Estimated by a model fitted to DFT

With estimated HSE06, we obtain for Sc interstitial migration in 3C-silicon carbide [#216] (q=+1) a migration barrier of 1.99 eV.